Surrogate-model predictions

According to ML-predicted HSE06, a nearest-neighbor pair of a Na_i interstitial and substitutional Sc on the Si sublattice in alpha-quartz SiO2 (remark: shallow levels aren't counted) has a (+1/0) level measured from the valence band maximum of 0.67 eV.

According to ML-HSE06, tellurium at a carbon site next to a nitrogen interstitial in C in Fd-3m (remark: shallow levels aren't counted) has a location of ε(+1/0) above the valence band edge of 4.03 eV.

According to ML-predicted HSE06, a Si_Sr substitution paired with a titanium vacancy in antiferrodistortive SrTiO3 (remark: shallow levels aren't counted) has a transition level for +2/-2 relative to the VBM of 1.12 eV.

According to ML-predicted HSE06, In on Si's site next to La on Hf's site in hafnon (HfSiO4) (remark: shallow levels aren't counted) has a 0/-1 charge-state transition energy above the VBM of 0.73 eV.

According to surrogate HSE06, Te on O's site next to interstitial Fe in rock-salt MgO (remark: shallow levels aren't counted) has a position of the +4/+3 level above the VBM of 0.59 eV.

According to ML-HSE06, F substituting for N next to Ta substituting for Ga in wurtzite GaN in P63mc (remark: shallow levels aren't counted) has a (+1/0) level measured from the valence band maximum of 2.82 eV.

At the ML-HSE06 level, Mn at an interstitial site next to a single H interstitial in cubic Sc2O3 in Ia-3 (remark: shallow levels aren't counted) shows a position of the -1/-2 level above the VBM of 5.43 eV.

According to surrogate HSE06, the 1NN complex of Mg at a site normally held by Zr with one N atom in an interstitial position in monoclinic ZrO2 (remark: shallow levels aren't counted) has a E(+1/0) − E_VBM of 1.66 eV.

At the estimated HSE06 level, one Mn atom in place of a host Si atom immediately neighbouring interstitial H in beta-Si3N4 in P63/m (remark: shallow levels aren't counted) shows an energy of the 0/-1 transition above the valence band top of 2.4 eV.

According to surrogate HSE06, the first-neighbour pair formed by Cl substituting for O and substitutional N on the O site in theta-Al2O3 (remark: shallow levels aren't counted) has a ε(+1/0) above the valence band maximum of 2.04 eV.

At the ML-predicted HSE06 level, the As_In-Sc_In pair in zinc-blende InP in F-43m (remark: shallow levels aren't counted) shows a position of the +2/+1 level above the VBM of 0.6 eV.

At the surrogate HSE06 level, the Ga_C-O_i pair in 4H-SiC (remark: shallow levels aren't counted) shows a ε(-1/-3) referenced to the valence band edge of 2.95 eV.

At the ML-estimated HSE06 level, a vacant Ga site next to one O atom in an interstitial position in beta-Ga2O3 (remark: shallow levels aren't counted) shows a -1/-2 thermodynamic level (from VBM) of 2.46 eV.

At the estimated HSE06 level, Ca on Ti's site next to Se on O's site in rutile TiO2 (remark: shallow levels aren't counted) shows a ε(+2/0) above the valence band maximum of 0.96 eV.

According to ML-HSE06, the Li_In-Cr_i complex in crystalline InGaZnO4, with Ga and Zn ordered in rows (remark: shallow levels aren't counted) has a +2/+1 level relative to the VBM of 0.76 eV.

According to ML-estimated HSE06 hybrid DFT, a pair made of Co at an interstitial site and vanadium at an interstitial site in c-Si (remark: shallow levels aren't counted) has a transition level above valence band (+2/+1) of 0.45 eV.

According to ML-estimated HSE06, F substituting for O immediately neighbouring the B_Si substitutional defect in ZrSiO4 in I41/amd (remark: shallow levels aren't counted) has a transition level for 0/-2 relative to the VBM of 6.3 eV.

At the estimated HSE06 level, the Ca-on-Ge substitution in the first coordination shell of an empty Ge lattice site in quartz-type GeO2 (remark: shallow levels aren't counted) shows a ε(-3/-4) − E_V of 4.98 eV.

According to ML-HSE06, a complex of Ga substituting for Hf and an extra, interstitial K atom in Hf0.5Zr0.5O2 in hafnia's polar orthorhombic form, with Hf and Zr in alternate (001) planes (remark: shallow levels aren't counted) has a +1/0 level relative to the VBM of 0.62 eV.

According to ML-estimated HSE06, Au substituting for Ge and an extra F atom between lattice sites on neighbouring sites in zinc-blende SiGe (an ordered alloy) (remark: shallow levels aren't counted) has a E(+1/0) − E_VBM of 0.13 eV.

According to ML-HSE06, a nearest-neighbor pair of Zr in place of one Y atom and In substituting for Y in cubic Y2O3 in Ia-3 (remark: shallow levels aren't counted) has a thermodynamic charge transition level (+1/-1) from the valence band of 4.98 eV.

At the estimated HSE06 level, C on O's site next to interstitial vanadium (V, which isn't a vacancy) in monoclinic HfO2 in P21/c (remark: shallow levels aren't counted) shows a double acceptor level (1−/2−) above Ev of 5 eV.

According to ML-estimated HSE06, a complex of Al on the B site and Zr on the B site in h-BN in P63/mmc (remark: shallow levels aren't counted) has a +1/0 thermodynamic level (from VBM) of 3.5 eV.

According to ML-predicted HSE06, a nearest-neighbor pair of interstitial S and F in place of one S atom in zinc-blende ZnS (remark: shallow levels aren't counted) has a E(0/-1) − E_VBM of 2.25 eV.

According to estimated HSE06, P on S's site next to interstitial O in molybdenite (MoS2) in P63/mmc (remark: shallow levels aren't counted) has a 0/-1 charge-state transition energy above the VBM of 0.19 eV.

According to ML-HSE06, B on Zn's site next to Sb on Zn's site in cubic ZnSe (remark: shallow levels aren't counted) has a +2/+1 level, VBM-referenced of 1.56 eV.

According to ML-HSE06, a nearest-neighbor pair of an O_Sb substitution and a Ca atom occupying a Ga site in zinc-blende GaSb (remark: shallow levels aren't counted) has a location of ε(-1/-2) above the valence band edge of 0.65 eV.

At the ML-estimated HSE06 level, an extra N atom between lattice sites paired with an interstitial Be atom at nearest-neighbour distance in wurtzite AlN (remark: shallow levels aren't counted) shows a transition level above valence band (+3/+2) of 0.18 eV.

At the ML-HSE06 level, the Au_Ge-N_Ge pair in Ge-I (remark: shallow levels aren't counted) shows a -1/-2 charge-state transition energy above the VBM of 0.67 eV.

At the surrogate HSE06 level, Si substituting for O beside substitutional C on the O sublattice in wurtzite ZnO (remark: shallow levels aren't counted) shows a transition level above valence band (+1/0) of 1.57 eV.

According to ML-HSE06, the P_W-Ta_W complex in 2H-WS2 (remark: shallow levels aren't counted) has a transition level above valence band (-1/-2) of 0.71 eV.

According to ML-predicted HSE06, the Be_La-Sn_Al pair in rhombohedral LaAlO3 (remark: shallow levels aren't counted) has a transition level above valence band (0/-2) of 4.86 eV.